# A fitted model's guesses for possibly hypothetical materials

## Er2SiS5 [C2/c]
ML-r2SCAN results
high-frequency dielectric constant: 5.88

## ScTlTe2 [Cmce]
ML-r2SCAN and r2SCAN+rVV10 results
high-frequency dielectric constant: 11.5

## O₆Ra₂SrTe [P6₃mc, #186]
ML-r2SCAN results
high-frequency dielectric constant ε∞ (r2SCAN): 3.60

## CALYO (CaYAlO₄) [I4mm, #107]
ML-r2SCAN results
high-frequency dielectric constant: 3.77

## Tl4O2(CO2) [P-3m1]
ML-HSE06 results
high-frequency dielectric constant: 5.34

## K3CaFe2(PO4)3 [P-1]
ML-HSE06, on the structure from r2SCAN+U results
high-frequency dielectric constant: 2.66

## F₁₅I₂Rb₃S₂ [Pmc2₁, #26]
ML-HSE06 results
high-frequency dielectric constant: 2.22

## perovskite scandium chromite
ML-r2SCAN+U and HSE06 results
high-frequency dielectric constant: 4.86

## O₆PbSrTi₂ [R3m, #160]
ML-HSE06, on the structure from r2SCANh results
high-frequency dielectric constant (HSE06): 5.69

## Ga₂S₅Si [Cmc2₁, #36]
ML-r2SCAN results
high-frequency dielectric constant ε∞ (r2SCAN): 5.23

## Cd₂CsH₃O₁₀Se₂ [C2/m, #12]
ML-HSE06 results
high-frequency dielectric constant: 2.76

## Ag₂BaF₂S₂Sr [P4mm, #99]
ML-HSE06 results
high-frequency dielectric constant: 4.50

## magnesium selenate (MgSeO₄) [Cmcm, #63]
ML-HSE06 results
high-frequency dielectric constant: 2.76

## KCuHgSiTe4 [P31]
ML-r2SCAN results
high-frequency dielectric constant: 9.1

## ordered Hf₀.₅Ti₀.₅O₂ [I4₁md, #109]
ML-r2SCAN results
high-frequency dielectric constant: 5.57

## Ga₂S₅Zn₂ [C2, #5]
ML-r2SCAN results
high-frequency dielectric constant ε∞ (r2SCAN): 5.45

## Ga₃LuO₆ [P2₁, #4]
ML-HSE06, on the structure from r2SCAN results
high-frequency dielectric constant (HSE06): 3.73

## BeCd₈Se₉ [C222, #21]
ML-r2SCAN results
high-frequency dielectric constant ε∞ (r2SCAN): 6.51

## LiCeZrBO6 [R3]
ML-HSE06, on the structure from r2SCAN results
high-frequency dielectric constant (HSE06): 4.27

## Li₁₅Nb₃O₁₇Te [C2/m, #12]
ML-r2SCANh results
high-frequency dielectric constant: 3.77

## As₄Ga₈O₁₅Se₆ [R3̄, #148]
ML-HSE06 results
high-frequency dielectric constant: 4.05

## FeMg₂NbO₆ [R3, #146]
ML-r2SCAN+U and HSE06 results
high-frequency dielectric constant: 4.38

## K2LaPrPo2Se2 [P1]
ML-HSE06 results
high-frequency dielectric constant: 6.03

## Mg4In2O6(O2) [P21/c]
ML-HSE06 results
high-frequency dielectric constant: 3.50

## CdMn₂Te₃ [Cc, #9]
ML-r2SCAN and r2SCAN+rVV10 results
high-frequency dielectric constant: 6.83

## AgF₆GaPd [C2/c, #15]
ML-HSE06 results
high-frequency dielectric constant: 2.55

## Mo₃S₅Se [Pnma, #62]
ML-r2SCAN results
high-frequency dielectric constant ε∞ (r2SCAN): 11.6

## CoCr₁₆Ge₄Pt₃S₃₂ [P1̄, #2]
ML-HSE06 results
high-frequency dielectric constant: 11.0

## BeRb₂Se₂ [Ibam, #72]
ML-r2SCAN results
high-frequency dielectric constant ε∞ (r2SCAN): 3.81

## CaMgNb₄O₁₂ [C2/m, #12]
ML-HSE06 results
high-frequency dielectric constant: 4.06

## Cu₃O₅Si [C2, #5]
ML-PBE0 results
high-frequency dielectric constant: 3.92

## gallium fluoride (GaF₃) [R3̄c, #167]
ML-r2SCAN results
high-frequency dielectric constant ε∞ (r2SCAN): 2.21